Output of a DFT surrogate for possibly hypothetical materials (not first-principles results).

ML-r²SCAN run on ordered BaV2Sb0.5As1.5 (space group Cmme, orthorhombic) finished: intrinsic resistivity at 300 K = 87 μΩ-cm
ML-PBEsol run on Y3ScSn2C (space group Immm) finished: intrinsic resistivity at 300 K = 66 μΩ-cm
ML-r²SCAN run on Ga2Ru2Y (space group I4/mmm, tetragonal) finished: intrinsic resistivity at 300 K = 30 μΩ-cm
ML-r²SCAN run on Mn3NTi5 (space group P63/mcm, hexagonal) finished: intrinsic resistivity at 300 K = 114 μΩ-cm
ML-r²SCAN run on Zr6Sn2SbN6 (space group P4/mnc) finished: intrinsic resistivity at 300 K = 35 μΩ-cm
ML-PBEsol + spin-orbit coupling run on SbSc (space group Fm-3m, cubic) finished: intrinsic resistivity at 300 K = 17 μΩ-cm
ML-r²SCAN run on Y2Si (space group Pnma) finished: intrinsic resistivity at 300 K = 119 μΩ-cm
ML-PBEsol run on ordered Zn0.3Cd0.7 (space group Cmmm, orthorhombic) finished: intrinsic resistivity at 300 K = 9 μΩ-cm
ML-r²SCAN run on AsCuTa2 (space group P21/m, monoclinic) finished: intrinsic resistivity at 300 K = 37 μΩ-cm
ML-r²SCAN run on Sc2NiAs2 (space group I41/acd) finished: intrinsic resistivity at 300 K = 67 μΩ-cm
ML-PBEsol + spin-orbit coupling run on SrPtAs (space group P63/mmc) finished: intrinsic resistivity at 300 K = 49 μΩ-cm
ML-PBEsol + spin-orbit coupling run on BaLaPdPt (space group Pmmn, orthorhombic) finished: intrinsic resistivity at 300 K = 26 μΩ-cm
ML-PBEsol run on Au3Co3HfLi (space group P42/m, tetragonal) finished: intrinsic resistivity at 300 K = 34 μΩ-cm
ML-r²SCAN run on Co2MnNi2Zn (space group I4/mmm, tetragonal) finished: intrinsic resistivity at 300 K = 7 μΩ-cm
ML-r²SCAN run on Mn3NTe (space group Pm-3m, cubic) finished: intrinsic resistivity at 300 K = 59 μΩ-cm
ML-r²SCAN run on Mn2Al6Co (space group P-6) finished: intrinsic resistivity at 300 K = 41 μΩ-cm